ML estimates for materials that may not exist.

[ML-r2SCAN] Ni3Ir2Pd3Pt4 [R-3m], (01-12) surface: work function = 5.14 eV
[ML-r2SCAN+rVV10] amorphous Se-Sb-S (7 at.% Sb and 6 at.% S, balance Se) (remark: a learned potential made the glass): density = 4.25 g/cm³
[ML-r2SCAN] BaGaO10YZn6 [#166]: electronic permittivity = 4.08
[ML-HSE06 with spin–orbit coupling] InP0.5As0.5/AlSb, (001) orientation, at the in-plane lattice constant of GaSb (remark: this method failed a lab check): hole barrier from the first layer into the second = -0.32 eV
[ML-r2SCAN] Lu3Hf on amorphous HfSiO4 (remark: a learned potential made the glass; this method failed a lab check): effective work function = 3.71 eV
[ML-r2SCAN] Ca9Al2ZnInAg9 [P4/mmm]: plasma frequency = 4.79 eV
[ML-r2SCAN+rVV10] Ca2AcCuS4 [Cmcm]: shear modulus = 36.1 GPa
[ML-r2SCAN] In4NbNi2Os4Rh5 [#123]: plasma frequency = 3.29 eV